Predictions of a model fitted to DFT:

[ML-r2SCAN and r2SCAN+rVV10] NaGaS3 in P-1: electronic part of the relative permittivity (εel) = 4.49
[ML-r2SCAN+rVV10 and PBEsol+U] Ba2MnTeSe2 in Pnma: electronic part of the relative permittivity (εel) = 6.39